Surrogate-model predictions

Q: What does ML-hybrid DFT (HSE06) give for a Cu–Na defect pair (Cuᵢ–Na_Ga) in cubic GaP?
A: The binding energy (positive if bound) for EF at the CBM is 0.58 eV.

Task: estimate the ML-predicted hybrid DFT (HSE06) result for a Li–Ca defect pair (LiBe–CaBe) in wurtzite BeO.
Answer: binding energy (positive if bound) for (Ca_Be–Li_Be)• formed from Ca_Be• + Li_Be× 0.59 eV

Q: What does ML-estimated hybrid DFT (HSE06) give for an Al–Al defect pair (AlSi–AlSi) in 4H-SiC?
A: The binding energy (positive if bound) for (Al_Si–Al_Si)× formed from Al_Si× + Al_Si× is 0.23 eV.

Task: estimate the ML-estimated hybrid DFT (HSE06) result for Nb on W's site next to Se on S's site in 2H-WS2 [P63/mmc].
Answer: binding energy (positive if bound) for (Nb_W–Se_S)′ formed from Nb_W′ + Se_S× -0.06 eV

Q: What does estimated hybrid DFT (HSE06) give for a vacancy–I defect pair (VO–IO) in quartz (SiO₂) [P3₂21]?
A: The binding energy (positive if bound) for (I_O–v_O)× formed from I_O× + v_O× is 1.31 eV.

Task: estimate the ML-hybrid DFT (HSE06) result for a Ni–Ba defect pair (NiMg–BaMg) in MgO [Fm-3m].
Answer: binding energy (positive if bound) for (Ba_Mg–Ni_Mg)′′ formed from Ba_Mg× + Ni_Mg′′ 0.45 eV

Q: What does surrogate hybrid DFT (HSE06) give for a Li–H defect pair (Liᵢ–Hᵢ) in Si₂N₂O [Cmc2₁]?
A: The binding energy (positive if bound) for (Hᵢ–Liᵢ)′′ formed from Hᵢ′ + Liᵢ′ is -0.21 eV.

Task: estimate the ML-predicted hybrid DFT (HSE06) result for a Nb–Ca defect pair (NbAl–CaAl) in wurtzite AlN [P6₃mc].
Answer: binding energy (positive if bound) for (Ca_Al–Nb_Al)•• formed from Ca_Al× + Nb_Al•• 0.41 eV